KCeCr2O8 [C2/m] | ML-HSE06 | estimated band gap: 1.7 eV
Fe2ZrSi [No. 225] | ML-r2SCAN, quasi-harmonic to first order | mean linear thermal expansion at 300 K by r2SCAN: 7 10⁻⁶/K
C7H5Cl3O [No. 14] | ML-r2SCAN+rVV10 | estimated band gap: 3.7 eV
RuRh2Ge4 [No. 12] | ML-r²SCAN | plasma frequency: 3.6 eV
BaCu3Sb2 [No. 12] | ML-r2SCAN+rVV10 | estimated band gap: 0.0 eV
Ba(NH2)2 [No. 141] | ML-r²SCAN | mean linear thermal expansion at 300 K: 25 ppm/K
KBa6Sr2Ni3P7 [Imm2] | ML-r²SCAN | formation energy: -1.0 eV per atom
tetragonal ZnGa2Se4(100) covered by cubic FeRh(111) | ML-r2SCAN+rVV10 with HSE06 band edges (remark: this method failed a lab check) | electron barrier: 1.4 eV
Cr2Fe8Mo3Pt3 [Cm], (312) surface | ML-r²SCAN | adsorption energy of F by r2SCAN: -1.6 eV
Ga3O3P [No. 160] | ML-r²SCAN | shear modulus: 60 GPa
amorphous La0.6Si0.4N1.13/4H-SiC | ML-r2SCAN with hybrid band edges (remark: a learned potential made the glass; this method failed a lab check) | electron barrier: 0.2 eV
Y3Ga5SiO14(10-10) [No. 143] | ML-r²SCAN | ionization energy: 6.6 eV
amorphous GeSiSe (atomic ratio Ge:Si:Se = 5:52:43) | ML-r2SCAN+rVV10 (remark: a learned potential made the glass) | Young's modulus: 40 GPa
Ba0.5Sr0.5TiO3/LaScO3 heterostructure (substrate: Ba0.5Sr0.5Sn0.25Ge0.75O3(001)) | an ML model of a dielectric-dependent hybrid + SOC (remark: this method failed a lab check) | electron barrier from the first layer into the second: 2.7 eV
YGaSn2 [No. 139], Sn and Ga on each other's sites, charge: 0 | ML-r²SCAN | energy to exchange two nearby atoms: 0.5 eV
ZrSiS contact to Bi2Se3 monolayer | ML-r2SCAN+rVV10 | unrelaxed work of separation: 0.3 J/m²
amorphous GeSiSbSe (atomic ratio Ge:Si:Sb:Se = 25:10:24:41) | ML-r2SCAN+D3 (remark: a learned potential made the glass) | formation energy: -0.1 eV/atom
Ta2Cr2Co9Ni7Ru [No. 123] | ML-r²SCAN | estimated band gap: 0.0 eV
Cu2CdGeSe4 [No. 121], interstitial hydrogen, in the growth environment that most promotes this defect | ML-r2SCAN with HSE06 band edges (remark: further charges may be stable) | formation energy with Fermi level in mid gap: 1.5 eV
wurtzite-derived Mg2PN3, antimony replacing phosphorus | an ML model of the study of a defect (r2SCAN, against HSE06's band edges, with one trapped carrier's self-interaction removed) (remark: further charges may be stable) | defect's formation energy in mid-gap, under the growth that favours it: 3.2 eV
cubic LiBr(100) on a cubic YZn(100) substrate | ML-r2SCAN+rVV10 (remark: this method failed a lab check) | work of separation: 0.8 J/m²
amorphous Si16.2Ta9.1Mg6.1Ti2.4O66.2 | ML-HSE06 (remark: a learned potential made the glass) | estimated gap with tail states: 4.7 eV
ZnAl2GeN4 [No. 31] | ML-r²SCAN | electronic permittivity: 4.7
I-42m Cu2ZnGeS4(001) on P63/m Si3N4(10-10) | ML-r2SCAN+rVV10 with HSE06 band edges | valence offset (film less substrate): 1.0 eV